Surrogate-model predictions

## corundum (aluminium oxide), Cl–Fe defect pair (Clᵢ–Feᵢ)
ML-predicted DFT-HSE06 results
binding energy Eb (positive = bound) for Clᵢ[+] + Feᵢ[3+] -> (Clᵢ–Feᵢ)[4+]: -0.76 eV

## tetragonal stannous oxide, As–Hf defect pair (AsO–HfSn)
surrogate DFT-HSE06 results
binding energy Eb (positive = bound) for As_O[−] + Hf_Sn[0] + h⁺ -> (As_O–Hf_Sn)[0]: 0.32 eV